Estimated by a model fitted to DFT

ML-estimated HSE06 run on α-quartz SiO2, substitutional Zn on the Si site with Sn on the Si sublattice as its nearest neighbour finished: binding energy (positive if they attract) (between neutral defects) = 0.56 eV
surrogate HSE06 run on zinc-blende InP, substitutional niobium on the indium sublattice beside beryllium in place of one indium atom finished: binding energy of the neutral pair = 1.32 eV